# Output of a DFT surrogate for real and hypothetical materials (not simulated directly)

ML-HSE06 hybrid DFT predicts that GaSn₂AgO₄ [I4̄2m, #121] has a birefringence of 0.08.
ML-HSE06 hybrid DFT gives BiMg₅KSeS₆ [P3m1, #156] a birefringence of 0.27.
ML-HSE06 hybrid DFT gives Bi₂RaF₈ [C2/m, #12] a birefringence of 0.04.
ML-HSE06 hybrid DFT gives LiSbH₂O₃F₂ [C2/c, #15] a birefringence of 0.05.
ML-r2SCAN meta-GGA gives C₇H₄N₂F₂ [P1̄, #2] a birefringence of 0.46.
ML-HSE06, on the structure from r2SCAN+U, of the electrons alone, at long wavelengths gives C₇H₃Br₂NO [P1̄, #2] a birefringence of 0.42.
ML-r2SCAN meta-GGA predicts that Mg₃Sr₂Ba₂I₇Br₇ [P1̄, #2] has a birefringence of 0.04.
ML-r2SCANh, of the electrons alone, at long wavelengths gives Co₂Tl₂Nb₃Cs₃O₂₅ [Pm, #6] a birefringence of 0.22.
ML-r2SCAN meta-GGA predicts that ZrSr₃Si₅B₂O₁₈ [C2/c, #15] has a birefringence of 0.03.
ML-r2SCAN meta-GGA predicts that SmAgZnP2 [P3m1] has a birefringence of 0.08.
ML-HSEsol, of the electrons alone, at long wavelengths gives Cd₆Ga₃Te₄Au₃S₈ [P4/mmm, #123] a birefringence of 0.06.
ML-r2SCAN and r2SCAN+rVV10 predicts that MnP₂Pd₃SO₈ [P2₁/m, #11] has a birefringence of 0.23.
ML-HSE06 hybrid DFT gives Pb₂BiCoNpO₈ [P31m, #157] a birefringence of 0.07.
ML-r2SCAN and r2SCAN+rVV10 predicts that HgSrCl₄ [I4₁/a, #88] has a birefringence of 0.03.
ML-r2SCAN meta-GGA predicts that MnAgAsS₃ [I4mm, #107] has a birefringence of 0.24.
ML-r2SCAN+rVV10 and PBEsol+U gives Al₂Sr₅Sb₆ [Pbam, #55] a birefringence of 0.34.